a-PrScO3 in contact with InGaAs2 / ML-r2SCAN with hybrid band edges (remark: a learned potential made the glass; this method failed a lab check; 4f levels left out) / conduction-band offset ΔEc (barrier for electrons): 2.72 eV
a-Lu0.9Ba0.1O1.45 in contact with GaN / ML-r2SCAN with hybrid band edges (remark: a learned potential made the glass; this method failed a lab check) / conduction-band offset ΔEc (barrier for electrons): 1.43 eV
amorphous Ta0.9Tm0.1O2.4 on GaN / ML-r2SCAN with hybrid band edges (remark: a learned potential made the glass; this method failed a lab check; 4f levels left out) / conduction-band offset ΔEc (barrier for electrons): 1.34 eV
a-Al0.9Pr0.1O1.5 in contact with GaN / ML-r2SCAN with hybrid band edges (remark: a learned potential made the glass; this method failed a lab check; 4f levels left out) / conduction-band offset ΔEc (barrier for electrons): 2.49 eV
a-Ca0.7La0.3O1.15 in contact with 4H-SiC / ML-r2SCAN with hybrid band edges (remark: a learned potential made the glass; this method failed a lab check) / conduction-band offset ΔEc (barrier for electrons): -0.49 eV
a-Sr0.8Ti0.2O1.2 in contact with Ge / ML-r2SCAN with hybrid band edges (remark: a learned potential made the glass; this method failed a lab check) / conduction-band offset ΔEc (barrier for electrons): 2.25 eV
a-Si0.6Al0.4O1.1N0.47 in contact with InAs / ML-r2SCAN with hybrid band edges (remark: a learned potential made the glass; this method failed a lab check) / conduction-band offset ΔEc (barrier for electrons): 4.14 eV
a-Tb0.9Ta0.1O1.37N0.15 in contact with GaN / ML-r2SCAN with hybrid band edges (remark: a learned potential made the glass; this method failed a lab check; 4f levels left out) / conduction-band offset ΔEc (barrier for electrons): 1.40 eV